Formula & Theory & Remark & Electron Schottky barrier [eV] \\
\hline
AlSb(001) with an Au2Pb overlayer & ML-r2SCAN with HSE06 band edges & this method failed a lab check & 1.1 \\